Machine-learning estimates, not calculations

Compound & Space group & Case & Theory & Remark & Result \\
\hline
monoclinic HfO2 & P21/c & Ba on Hf's site next to a vacancy of Hf & ML-DFT-HSE06 & - & E$_{bind}$ (positive = bound) for Fermi level at the host's own trapped hole's level 1.41 eV \\
theta-Al$_{2}$O$_{3}$ & C2/m, #12 & Na substituting for Al next to Ba substituting for Al & surrogate DFT-HSE06 & - & E$_{bind}$ (positive = bound) for Ba$_{Al}^{0}$ + Na$_{Al}^{1-}$ -> (Ba$_{Al}$–Na$_{Al}$)$^{1-}$ 1.31 eV \\
hexagonal SiC & P6$_{3}$mc, #186 & vacancy-assisted diffusion of substitutional Ca on C sites, 4H, charge state -2 & ML-DFT-HSE06 & - & migration barrier 4.43 eV \\
monoclinic Ga$_{2}$O$_{3}$ & - & Mn at an interstitial site next to Cl at an interstitial site & ML-estimated DFT-HSE06 & - & E$_{bind}$ (positive = bound) for neutral defects 0.89 eV \\
monoclinic ZrO$_{2}$ & - & Zr-on-O antisite next to S substituting for O & ML-predicted DFT-HSE06 & shallow levels aren't counted & acceptor level (1−/0) above E$_{v}$ 4.73 eV \\
alpha-quartz SiO$_{2}$ & P3$_{2}$21, #154 & F at an interstitial site next to Cu at an interstitial site & ML-DFT-HSE06 & - & E$_{bind}$ (positive = bound) for Cu$_{i}^{1+}$ + F$_{i}^{0}$ -> (Cu$_{i}$–F$_{i}$)$^{1+}$ 1.93 eV \\